Values estimated by a neural network for possibly hypothetical materials (not first-principles results):

## YIr$_{2}$Ge$_{2}$ (yttrium iridium germanide) (space group Imm2, no. 44)
ML-r2SCAN results
unscreened intraband plasma energy: 3.81 eV

## C$_{2}$H$_{5}$KN$_{3}$O$_{3}$AsS$_{2}$ (space group P-1, no. 2)
ML-r2SCAN+rVV10 shifted to the HSE06 gap results
linear absorption coefficient (direct transitions, 589 nm): 0.0 per μm

## EuMnSi (space group P4/nmm)
ML-r2SCAN results
volume: 21.5 Å3/atom

## intermetallic LaYPd$_{4}$In$_{2}$ (space group P-6m2, no. 187)
ML-r2SCAN results
worst-axis resistivity scaling figure of merit ρ$_{0}$ × λ: 23.7 ×10⁻¹⁶ Ω m²

## SnV2O7 (space group Pa-3)
ML-r2SCAN results
conduction-band polaron mass: 4.5 m₀

## YScO2S (space group P4mm)
ML-r2SCAN results
E(VB) − E(VB−1): 0.004 eV

## Rb2ReF7 (space group C2/c)
ML-r2SCAN results
volume: 16.6 Å3/atom

## LuMg(100)/Pd$_{3}$S(001) interface
ML-r2SCAN+rVV10 results
V$_{CPD}$: -1.50 eV

## Mn$_{2}$O$_{6}$SbSc (space group Cm, no. 8)
ML-r2SCAN+U results
maximum phonon wavenumber: 737 cm^-1

## In$_{2}$S$_{2}$Se$_{2}$Zn (space group C2, no. 5)
ML-r2SCAN+rVV10 and r2SCAN results
conduction-band polaron mass: 0.193 m₀

## C2/m ZnV2O6(001) on R3m Sb2TeSe2(0001)
ML-r2SCAN+rVV10 results
interface dipole: 0.59 eV

## In$_{2}$AlAs$_{3}$ (indium aluminum arsenide) (space group I-4m2, no. 119)
ML-r2SCAN+rVV10 results
K/μ: 1.98